Q: What does ML-r²SCAN give for orthorhombic Mg$_3$Ti$_5$ (space group Pmm2, no. 25)?
A: The mean sound velocity v$_m$ is 3.55 km s⁻¹.